trigonal Na4AlNH4 [P3m1] / ML-r2SCAN+rVV10 / modulus of rigidity (G) 16 GPa